Output of a DFT surrogate for possibly hypothetical materials (not simulated directly)

Compound, Symmetry, Method, Remark, Result
Tb4Ga2O9, P2_1/c, ML-DFT (r2SCAN), without LO-TO splitting, maximum zone-center phonon frequency (no LO-TO splitting) 798 1/cm
BaPr2Ti3O10, Cmcm, ML-DFT (r2SCAN), -, compression modulus 145 GPa